Machine-learning estimates:

We ran ML-r²SCAN on the YZn$_{2}$Si$_{2}$ (001) surface [I4/mmm, No. 139] and found that its surface energy is 0.89 J m⁻². We ran ML-r²SCAN on Al in dilute solid solution in Co [I4/mmm, No. 139] and found that its solution energy relative to the elemental solute is -0.93 eV.